Formula, Space group, Method, Result
trigonal Cs₂GeMnCl₆, P-3m1, ML-r2SCAN+U+rVV10 shifted to the HSE06 gap, constringence 23
Ti4TePtSe3, R3m, ML-r2SCAN, interband imaginary permittivity ε″ at 1 eV 28